According to ML-HSE06, CsTmHgSe3 (P-1) has an ε∞ of 5.40. According to ML-r2SCAN, LiInO2 (lithium indium oxide) (I222, No. 23) has an electronic dielectric permittivity εel (r2SCAN meta-GGA) of 3.75.